# Values estimated by a neural network for known or invented materials (not first-principles results)

When Nb on Si's site in Ru2Si3 (space group Pbcn) is calculated with ML-r2SCAN with HSE06 band edges (remark: further charges may be stable), the charge-state transition level (0/-) referenced to the VBM is 0.85 eV.
When ZrTeSe (2L) is calculated with ML-r2SCAN+rVV10 (remark: this method failed a lab check), the reversible work of separation per unit interface area is 0.295 J m-2.
When NaC3H10P2O7Sb·H2O (space group P-1, no. 2) is calculated with ML-HSE06, the estimated band gap Eg is 5.97 eV.
When the Er3Ir2Sn4 (31-1) surface (space group C2/m, no. 12) is calculated with ML-r2SCAN, the surface energy per unit area is 0.99 J m-2.
When monolayer MoS2 on Sb(01-12) is calculated with ML-r2SCAN+rVV10 with HSE06 band edges (remark: this method failed a lab check), the electron Schottky barrier is 0.33 eV.
When P63/mmc BaAgSb(0001) on Fm-3m SrTe(100) is calculated with ML-r2SCAN+rVV10 (remark: this method failed a lab check), the work of separation (WoS) is 0.36 J m-2.
We ran ML-r2SCAN+U on SCr(PO4)2 (space group P2_1/m, no. 11) (remark: without LO-TO splitting) and found that its highest Γ-point phonon frequency is 1362 cm^-1.
We ran ML-r2SCANh on TlHg4PPb2O7 (space group C222_1, no. 20) and found that its clamped-ion dielectric permittivity ε(∞) is 5.35.
When the a-Al2O3/RuIr interface is calculated with ML-r2SCAN (remark: a learned potential made the glass), the work of separation W_sep without relaxation is 1.62 J m-2.
We ran ML-r2SCAN+rVV10 and HSE06 on Sc14B7N9O18 (space group Cm, no. 8) and found that its ε(0) is 14.2.
When a WSi2(110) contact to ML GeSe is calculated with ML-r2SCAN+rVV10 with HSE06 band edges (remark: this method failed a lab check), the electron Schottky barrier is 0.77 eV.
We ran ML-HSE06 + spin-orbit coupling on the junction between GaSb and MgS0.1875Se0.3125Te0.5 (substrate: InP(001)) (remark: this method failed a lab check) and found that its conduction band discontinuity ΔEc (positive if higher in MgS0.1875Se0.3125Te0.5) is 0.24 eV.
When HfSnO4 (space group P-1, no. 2) is calculated with ML-r2SCANh, the estimated band gap Eg is 4.34 eV.
We ran ML-r2SCAN+rVV10 on IrO2(100) [P4_2/mnm] deposited on PtP(10-11) [P6_3/mmc] (remark: this method failed a lab check) and found that its work of separation (WoS) is 2.40 J m-2.
We ran ML-r2SCAN on NiNbO3F (space group P-4m2, no. 115) and found that its electron effective mass is 1.84 m₀.
We ran ML-r2SCAN on LaY2SnN (space group P4/mmm, no. 123) and found that its estimated band gap Eg is 0.00 eV.